In place of calculations or measurements, all entries below give a machine-learned model's estimate of what the named method would yield. Some random noise has been added.

For the pair dissociation energy (energy needed to split the neutral pair into isolated neutral defects) for an interstitial Nb atom trapped at a single N vacancy in Si2N2O, the ML-predicted HSE06 value is 3.71 eV.
In the case of C substituting for Ge at an interface site in the Ru2Si/Ge(111) stack (remark: an idealized interface), the interface segregation energy (referenced to the dopant inside the semiconductor, negative if the best interface site attracts it) from ML-predicted r2SCAN is 0.1 eV.
Modelling La substituting for Zn as a nearest neighbour of substitutional Si on the Se site in ZnSe with ML-predicted HSE06, one finds that the neutral complex binding energy is about 1.8 eV.
Q: What is the ML-predicted HSE06 neutral complex binding energy for interstitial O with Mg substituting for Ge as its nearest neighbour in SiGe (F-43m)? A: 1.5 eV.
For the trap binding energy (last interstitial only, all species neutral, positive if trapped) for the defect in silicon made by adding an extra O atom between lattice sites to a vacancy decorated with three Be on adjacent substitutional sites, the ML-predicted HSE06 value is 2.68 eV.
We report the ML-predicted HSE06 pair binding energy (neutral charge states, negative if unbound) for P on the Si sublattice adjacent to substitutional Cd on the Si site in β-Si3N4 as 5.02 eV.
ML-predicted HSE06 | ZnTe containing the Cr_i defect and the Co-on-Zn substitution as nearest neighbours | binding energy (drop in energy from two distant neutral defects to one neutral pair) | about 2.12 eV
With the ML-predicted r2SCAN functional, the minimum segregation energy (interface minus semiconductor interior, at the most favourable site) for an interface between Re and SiGe(001) containing N on the Si sublattice (remark: an idealized interface) works out to about -2.67 eV.
With the ML-predicted r2SCAN functional, the segregation energy for a substitutional Mg atom at the YAu/Si(110) interface (remark: an idealized interface) works out to -3.12 eV.
At the ML-predicted HSE06 level, the defect binding energy (pair and separate parts all uncharged, positive means bound) for an interstitial Ni atom next to a single Nb atom replacing Cd in CdTe (F-43m) is 1.0 eV.
The ML-predicted r2SCAN functional places the dopant segregation energy (best interface site relative to the semiconductor interior, negative if the interface is preferred) for one N atom in an interstitial position at the ZrSi2/SiGe(110) interface (remark: an idealized interface) at -2.7 eV.
ML-predicted r2SCAN predicts the segregation energy (minimum dopant energy over interface sites minus its energy within the semiconductor) for S occupying one Si site at the interface of SiGe(110) with an overlayer of ZrGe2 (remark: an idealized interface) to be -2.1 eV.
Using ML-predicted HSE06, we find that the pair binding energy for H occupying one S site and one Cl atom adsorbed on the sheet on neighbouring sites in monolayer MoS2 (remark: all defects neutral) is about 1.6 eV.
Applied to In(101) on ZrO2(001) (tetragonal zirconia structure) with 10.6 O atoms per square nanometre between them (remark: not checked against measurements), ML-predicted r2SCAN gives the relaxed interfacial work of separation as 0.2 J/m2.
ML-predicted HSE06 | the Pt interstitial immediately neighbouring an extra Pd atom between lattice sites in Hf0.5Zr0.5O2 in hafnia's polar orthorhombic form, with Hf and Zr in alternate (001) planes | binding energy (neutral pair relative to its separate neutral parts, positive if bound) | 1.4 eV
